Machine-learning estimates, not calculations

| crystal | theory | remark | ideal work of separation [J m⁻²] |
|---|---|---|---|
| cubic ScS (100) deposited on tetragonal AuI (001) | surrogate r2SCAN+rVV10 | this method failed a lab check: work of separation | 0.44 |
| tetragonal Mo$_{5}$Si$_{3}$ (110) deposited on antiperovskite Ti$_{3}$AlN (110) | surrogate r2SCAN+rVV10 | - | 4.24 |
| B2 VTc (111) deposited on rhombohedral GeSb$_{2}$Te$_{4}$ (0001) | surrogate r2SCAN+rVV10 | this method failed a lab check: work of separation | 2.51 |
| rhombohedral PdCoO$_{2}$ (01$\bar{1}$5) deposited on cubic KCl (100) | surrogate r2SCAN+rVV10 | this method failed a lab check: work of separation | 0.57 |
| hexagonal Be (0001) deposited on tetragonal Mo$_{2}$B (101) | surrogate r2SCAN+rVV10 | - | 4.42 |
| Ga (010)/TaN-ended ε-TaN-type TaN (0001) | surrogate r2SCAN+rVV10 | this method has passed no lab check, and failed one on pairs that react | 1.58 |
| tetragonal Nb$_{21}$S$_{8}$ (100) deposited on body-centered tetragonal In (001) | surrogate r2SCAN+rVV10 | - | 2.24 |
| fcc Pt (111) deposited on hexagonal CdSe (11$\bar{2}$0) | surrogate r2SCAN+rVV10 | this method failed a lab check: work of separation | 1.66 |
| cubic ScPt$_{3}$ (100) deposited on hexagonal Sc$_{5}$Si$_{3}$ (0001) | surrogate r2SCAN+rVV10 | - | 4.03 |
| cubic GaN (110) deposited on orthorhombic Ag$_{2}$O$_{3}$ (010) | surrogate r2SCAN+rVV10 | - | 2.65 |
| fcc Al (100) deposited on orthorhombic ScGe (001) | surrogate r2SCAN+rVV10 | - | 1.73 |
| tetragonal NbPd$_{3}$ (001) deposited on orthorhombic HfSi (110) | surrogate r2SCAN+rVV10 | - | 3.68 |